Estimates, from a fitted model

# ML-estimated lattice constant a [Å]; ML-estimated rigidity modulus [GPa]; ML-estimated highest phonon frequency [cm⁻¹]
cubic Eu0.95Fe3.6Sb12Os0.4 [Im-3] 9.6 53 255
tetragonal Er0.8La0.2VO4 [I4_1/amd] 7.3 49 895
BaHClO [P63mc] 5.09 13 2570
cubic Ba0.43Yb0.075Er0.015F2.57 [Fm-3m] 9.1 9 727
rhombohedral Zr6Na7F31 [R-3] 8.3 19 620
rhombohedral Bi0.81Sb0.19 [R-3m] 4.57 14 111
cubic Sr2LaScO6 [Fm-3m] 7.1 60 698
Er6Nb4Al43 [P63/mcm] 9.7 61 380
rhombohedral Ba3CdPtO6 [R-3c] 10.3 45 573
hexagonal BaTi4Hg2O11 [P6_3/mmc] 5.88 56 826
Cs6AsO5Cl [F-43m] 11.3 8 682
tetragonal CsRb2GeF7 [P4/mbm] 8.6 12 583
cubic V3Cl [Fm-3m] 6.5 57 350
tetragonal Na0.48Eu0.52Fe2As2 [I4/mmm] 3.85 34 302
B2NNi2Y [I4/mmm] 3.57 90 979
hexagonal TaCuSb [P6_3mc] 4.76 57 234
cubic Mo6PbSe14 [Pn-3] 5.96 27 353
tetragonal Rb4OF2 [I4/mmm] 4.89 11 287
tetragonal ScRhN2 [P4/nmm] 3.13 120 664
Nb0.947Mo0.053 [Im-3m] 3.58 37 231
rhombohedral P8Fe5 [R3m] 6.22 140 487
cubic Ru2SiZr [Fm-3m] 6.21 120 268
cubic Ag2Au [Fm-3m] 4.56 33 159
GePd3 [I4/mcm] 4.87 53 233
CeZrAs [P63/mmc] 4.19 41 216
rhombohedral Y2SnCl2 [R-3m] 4.34 19 245
cubic Sn0.4Ge0.6As [Fm-3m] 6.30 37 179
cubic Rh2TiGa [Fm-3m] 5.84 90 245
rhombohedral Co3Sn0.7In1.3S2 [R-3m] 5.21 60 401
hexagonal CaGe2Rh3 [P6/mmm] 5.72 80 302
Mg6Ni21N2 [Fm-3m] 6.8 71 456
rhombohedral Cu0.3Ag0.7Mo6S8 [R-3] 9.8 31 453